Crystal & Space group & Case & Method & Result \\
\hline
AgInTeS & Cc & - & ML-DFT-r2SCAN & mean lattice thermal conductivity with one isotope of each element at 300 K by the Boltzmann equation in r2SCAN 0.95 W/(m K) \\
Be$_4$Zn$_3$SiSb$_2$P$_{12}$ & P$\bar{1}$ & - & ML-r2SCAN+rVV10 & mean lattice thermal conductivity with one isotope of each element at 300 K by the Boltzmann equation in r2SCAN 16.2 W/(m K) \\
Ba$_3$Ca$_3$MnGa$_{13}$O$_{27}$ & P$\bar{1}$ & 300 K & ML-DFT-r2SCAN & isotopically pure lattice thermal conductivity 2.32 W/(m K) \\
YPtSb & F-43m & at 300 K & ML-DFT-r2SCAN & isotopically pure lattice thermal conductivity 4.7 W/(m K) \\